Surrogate-model predictions

ML-predicted r2SCAN+rVV10 predicts that rhombohedral germanium telluride (11-20) covered by copper zinc germanium sulfide (110) has a work of separation of 0.59 J/m².
ML-predicted r2SCAN+rVV10 predicts that the interface between AgMg(110) and molybdenum mononitride (10−10) (δ-MoN structure) (remark: this method has passed no lab check, and failed one on pairs that react) has a work of separation of 2.02 J/m².
ML-predicted r2SCAN+rVV10 gives Fm-3m Al(111) on P21/m HfTe3(001) a work of separation of 0.76 J/m².
ML-predicted r2SCAN+rVV10 predicts that Pm-3m Ni3Ge(111) on Pnma NiSi(001) has a work of separation of 3.34 J/m².
ML-predicted r2SCAN+rVV10 gives Ba3SnO(110) covered by Ru2Si(010) a work of separation of 1.38 J/m².
ML-predicted r2SCAN+rVV10 predicts that I4/mcm W5Si3(100) on Fm-3m Pd(100) has a work of separation of 4.14 J/m².
ML-predicted r2SCAN+rVV10 gives orthorhombic perovskite barium titanate (100) covered by titanium(10-11) (remark: this method failed a lab check: work of separation) a work of separation of 3.46 J/m².
ML-predicted r2SCAN+rVV10 predicts that vanadium nitride (100) covered by LaGa2(10-12) has a work of separation of 1.51 J/m².
ML-predicted r2SCAN+rVV10 gives magnesium(0001) covered by hexagonal cobalt(0001) a work of separation of 2.64 J/m².
ML-predicted r2SCAN+rVV10 gives the interface between tin(100) and vanadium pentoxide (001) (shcherbinaite structure) (remark: this method failed a lab check: a work of adhesion's change between two substrates) a work of separation of 0.65 J/m².
ML-predicted r2SCAN+rVV10 gives P63/mmc Cd(10-11) on P63/mmc NiSb(10-11) a work of separation of 1.96 J/m².
ML-predicted r2SCAN+rVV10 gives cesium hexachlorostannate (100) covered by tantalum(110) (remark: this method failed a lab check: work of separation) a work of separation of 0.52 J/m².